Calculated results with some random noise added

Q: What does approximate HSE06 give for a single C atom replacing O in the first coordination shell of the O monovacancy in α-Al2O3?
A: The ε(+1/0) measured down from the conduction band edge is 3.95 eV.

Q: What does approximate HSE06 give for Cu interstitial carrying total charge +2 in SnO2 (rutile, unpaired electrons: 1)?
A: The migration energy (along [0 0 1]) is 0.67 eV.

Q: What does approximate HSE06 give for Mg on Si's site next to Si on C's site in 4H-SiC [P63mc]?
A: The complex binding energy, Mg_Si(-1) + Si_C(0) → Mg_Si–Si_C(-1) is 0.61 eV.

Q: What does approximate HSE06 give for the V_O-V_Zr complex in HfZrO4 [Pc] (an ordered alloy)?
A: The ε(-3/-4) − E_V is 5.51 eV.

Task: estimate the approximate r2SCAN result for Ge migration by the vacancy mechanism in ZrO2 [P21/c] (monoclinic, on Zr's site, paired with a vacancy of Zr, charge -4).
Answer: hopping barrier for long-range diffusion (along [0 0 1]) 2.84 eV

Task: estimate the approximate r2SCAN result for vacancy-mediated tungsten diffusion in Co [P63/mmc] (hcp, on Co's site, paired with a vacancy of Co).
Answer: hopping barrier for long-range diffusion (in all three dimensions) 0.87 eV

Q: What does approximate HSE06 give for Lu on the Hf sublattice with Y at a site normally held by Hf as its nearest neighbour in monoclinic HfO2 (remark: the host may rearrange around Lu_Hf–Y_Hf(+1); the host may rearrange around Y_Hf(+1))?
A: The reaction energy gain for Lu_Hf(0) + Y_Hf(+1) → Lu_Hf–Y_Hf(+1) is 1.39 eV.

Q: What does approximate HSE06 give for a nearest-neighbor pair of a S vacancy and P on the S site in 2H-MoS2 (remark: P_S–v_S(-2) has its parts in two layers; P_S–v_S(-3) has its parts in two layers)?
A: The transition level below conduction band (-2/-3) is 0.01 eV.

Task: estimate the approximate HSE06 result for Al on La's site next to a vacancy of O in hexagonal La2O3.
Answer: charge-conserving binding energy for Al_La(0) + v_O(0) → Al_La–v_O(0) 0.24 eV

Task: estimate the approximate HSE06 result for Sc on Ga's site next to interstitial Ga in α-GaN (remark: Sc_Ga–Ga_i(+1) has rearranged away from the named sites; the host may rearrange around Sc_Ga–Ga_i(-1)).
Answer: energy of the +1/-1 transition above the valence band top 3.12 eV

Task: estimate the approximate HSE06 result for the In_Zn-Mg_Zn complex in wurtzite ZnO [P63mc].
Answer: binding energy of the complex formed via In_Zn(+1) + Mg_Zn(0) → In_Zn–Mg_Zn(+1) -0.26 eV

Task: estimate the approximate HSE06 result for interstitial Cu [+1] in MgO (rock-salt).
Answer: migration barrier (in all three dimensions) 0.21 eV

Q: What does approximate HSE06 give for Bi on Si's site next to interstitial C in silicon (remark: the host may rearrange around Bi_Si–C_i(-1))?
A: The binding energy for Bi_Si(0) + C_i(-1) → Bi_Si–C_i(-1) is 1.33 eV.

Q: What does approximate HSE06 give for Al on Ga's site next to a vacancy of Ga in β-Ga2O3 [C2/m] (remark: Al_Ga–v_Ga(+1) can rearrange into a lower defect; Al_Ga–v_Ga can rearrange into a lower defect; v_Ga(+1) can rearrange into a lower defect; the host may rearrange around v_Ga(+1); v_Ga can rearrange into a lower defect)?
A: The binding energy (positive if they attract) (Al_Ga(0) + v_Ga(+1) → Al_Ga–v_Ga(+1)) is -1 eV.

Task: estimate the approximate HSE06 result for the +6 state of the W interstitial in tetragonal SrTiO3 (remark: In r2SCAN a form with the displaced host atom further from the guest, or the host further rearranged, lies up to 0.1 eV below the lowest compact form).
Answer: long-range migration barrier (in all three dimensions) 3.54 eV

Q: What does approximate HSE06 give for Al on Si's site next to F on O's site in α-quartz SiO2 [P3221]?
A: The binding energy for Al_Si(-1) + F_O(+1) → Al_Si–F_O(0) is 1.87 eV.

Task: estimate the approximate r2SCAN result for Mg on the Be site paired with a Be vacancy with charge -2 in BeO [P63mc] (wurtzite).
Answer: long-range migration barrier (within the (0 0 1) plane) 1.21 eV

Q: What does approximate r2SCAN give for the +3 state of Co on interstitial sites in bixbyite In2O3 (remark: At the highest saddle the closed shell isn't the lowest electronic state; If the spin changes on the way, to 2 unpaired electrons, the barrier in r2SCAN in the smaller cell could be as low as 1.27 eV; If the spin changes on the way, to 4 unpaired electrons, the barrier in r2SCAN could be as low as 1.04 eV; If the spin changes on the way, to 4 unpaired electrons, the barrier in HSE06 could be as low as 0.83 eV)?
A: The activation energy for migration (in all three dimensions) is 2.09 eV.

Task: estimate the approximate HSE06 result for the nearest-neighbour pair of Be on the C sublattice and an empty C lattice site in diamond.
Answer: 0/-1 ionization level above the VBM 2.34 eV

Task: estimate the approximate HSE06 result for interstitial H in wurtzite AlN.
Answer: transition level above valence band (+1/-1) 3.09 eV

Task: estimate the approximate HSE06 result for B substituting for Ga next to a Se atom occupying an As site in zinc-blende GaAs [F-43m] (remark: at or just beyond a band edge in HSE06).
Answer: position of the +1/0 level above the VBM 1.56 eV

Task: estimate the approximate r2SCAN result for Fe(i)^+1 in SnO [P4/nmm] (tetragonal, unpaired electrons: 3).
Answer: migration enthalpy (within the (0 0 1) plane) 0.61 eV

Task: estimate the approximate r2SCAN result for Au(i), q = +1 in hafnon, HfSiO4.
Answer: migration enthalpy (along [0 0 1]) 0 eV

Task: estimate the approximate HSE06 result for Si on As's site next to a vacancy of As in zinc-blende BAs (remark: Si_As–v_As(0) can rearrange into a lower defect; v_As(0) can rearrange into a lower defect).
Answer: binding energy of the neutral pair 1.14 eV